Approximate values from a learned model for known or invented materials

We ran ML-r2SCAN meta-GGA on rhombohedral indium iridium oxide In6IrO12(0001) surface (R-3) and found that its valence band maximum below the vacuum level is 6.5 eV.

When hexagonal barium niobium oxide BaNb3O6 (P-62m) is calculated with ML-r2SCAN meta-GGA, the elastic shear modulus is 60 GPa.

When monoclinic barium tungsten oxide BaWO3(101) surface (P21/m) is calculated with ML-r2SCAN+rVV10, the vacuum work function is 2.3 eV.

When crystalline AlW on amorphous Al2O3 is calculated with ML-r2SCAN meta-GGA (remark: a learned potential made the glass; this method failed a lab check), the gate electrode EWF is 3.9 eV.

We ran ML-DFT-LDA on monoclinic Y-Ca-Pd compound Y3CaPd (Cm) and found that its predicted energy band gap is 0.0 eV.

When the (111) surface of LaO2 (C2/c) (from the bulk band edges) is calculated with ML-r2SCAN meta-GGA, the valence band maximum below the vacuum level is 5.2 eV.

When skutterudite BaPt4Ge12(110) surface is calculated with ML-r2SCAN meta-GGA, the vacuum work function is 4.2 eV.

We ran ML-r2SCAN+D3 on As22Sb78 glass (remark: a learned potential made the glass) and found that its energy of formation is 0.0 eV atom⁻¹.